Surrogate-model predictions (not first-principles results):

Calculations on ZnO(10-10) [P6<sub>3</sub>mc] with a Cr<sub>3</sub>C(010) [Pnma] overlayer with ML-r2SCAN+rVV10 (remark: this method failed a lab check) yield an ideal work of separation of 3.09 J m-2.
Calculations on the (102) surface of BeZnGe2As4 (I-42m) with ML-r²SCAN yield an adsorption energy E<sub>ads</sub> of H at the r2SCAN level of -0.44 eV.
Calculations on calcium sulfite (P2<sub>1</sub>/c, #14) with ML-r²SCAN yield an ε<sub>inf</sub> of 2.92.
Calculations on a (101) slab of Zr<sub>3</sub>Ni<sub>4</sub>As<sub>4</sub> (I-42m, #121) (from the bulk band edges) with ML-HSE yield an E<sub>vac</sub> − E<sub>VBM</sub> of 4.65 eV.
Calculations on Na2PbI4 (Cmmm) with ML-r2SCAN+rVV10 yield a bulk modulus B of 14.9 GPa.
With ML-r2SCAN with HSE06 band edges, we obtain for a PtSn/6H-SiC(000-1) stack (remark: this method failed a lab check) an n-type Schottky barrier height of 0.99 eV.
With ML-r²SCAN, we obtain for amorphous SiO<sub>2</sub>/HfO<sub>2</sub> with a mixed-oxide dipole layer (75% Ti, 25% U) (remark: a learned potential made the glass; this method failed a lab check; the HfO2 is largely crystalline) a ΔVt of -0.181 V.
Calculations on the GaAs/ZnSSe (Se fraction 0.25) interface on a (110) Zn<sub>0.5</sub>Mg<sub>0.5</sub>S substrate with ML-HSE06+SOC (remark: this method failed a lab check) yield a band offset CBM(ZnS<sub>0.75</sub>Se<sub>0.25</sub>) − CBM(GaAs) of 0.01 eV.
Calculations on a NiGe/4H-SiC(000-1) stack with ML-r2SCAN with HSE06 band edges (remark: this method failed a lab check) yield an n-type Schottky barrier height of 1.40 eV.
Calculations on HgN2 (R3m) with ML-r2SCAN and r2SCAN+rVV10 yield an ε<sub>inf</sub> of 7.36.
With ML-r2SCAN+rVV10, we obtain for SiAs<sub>2</sub>O<sub>5</sub> (C2, #5) a ΔH<sub>f</sub> of -1.91 eV atom⁻¹.
With ML-RPBE, we obtain for the (001) surface of ThNi2Sn2 (P4/nmm) a nitrogen adsorption energy calculated with the RPBE functional of -1.14 eV.
With ML-r2SCAN+rVV10, we obtain for the Zn(0001)/wurtzite-type ZnO(11−20) interface (remark: this method failed a lab check) an ideal work of separation of 0.95 J m-2.
Calculations on Ge<sub>16</sub>Sr<sub>6</sub>Pd<sub>7</sub> (Fm-3m, #225) with ML-r²SCAN yield a ΔH<sub>f</sub> of -0.53 eV atom⁻¹.
With ML-r²SCAN, we obtain for Ba<sub>2</sub>ZnSbP (Cmc2<sub>1</sub>, #36) an ε<sub>inf</sub> of 9.3.
Calculations on Zn<sub>3</sub>Bi (Pm-3m, #221) with ML-r²SCAN yield a bulk modulus B of 56 GPa.
With ML-r²SCAN, we obtain for LaTiIr<sub>2</sub>Zn (I-4m2, #119) a predicted band gap of 0.00 eV.
Calculations on MgVInZn (F-43m, #216) with ML-r²SCAN yield a bulk modulus B of 76 GPa.
Calculations on C<sub>12</sub>H<sub>12</sub>BiCl<sub>3</sub>As<sub>2</sub> (P-1, #2) with ML-r2SCAN+rVV10 yield a predicted band gap of 3.08 eV.
Calculations on amorphous Fe<sub>73</sub>Ca<sub>7</sub>B<sub>20</sub> (at.%) with ML-r²SCAN (remark: a learned potential made the glass) yield a mass per unit volume of 6.45 g/cm³.
Calculations on an InN(11-20) [P6<sub>3</sub>mc]/SrGeTeO<sub>6</sub>(0001) [P312] stack with ML-r2SCAN+rVV10 with HSE06 band edges yield a band offset VBM(InN) − VBM(SrGeTeO<sub>6</sub>) of 2.54 eV.
With ML-r²SCAN, we obtain for MgTiInGaO<sub>6</sub> (P2<sub>1</sub>/c, #14) an electron effective mass m* of 1.03 m_e.
Calculations on amorphous Mg41As31Al28 oxynitride with 37% N with ML-r²SCAN (remark: a learned potential made the glass) yield a form. energy of -2.02 eV atom⁻¹.
With an ML model of a dielectric-dependent hybrid+SOC, we obtain for the BaSn<sub>0.5</sub>Ti<sub>0.5</sub>O<sub>3</sub>/PbSnO<sub>3</sub> interface on a (001) AgSbO<sub>3</sub> substrate (remark: this method failed a lab check) a band offset VBM(BaSn<sub>0.5</sub>Ti<sub>0.5</sub>O<sub>3</sub>) − VBM(PbSnO<sub>3</sub>) of -0.81 eV.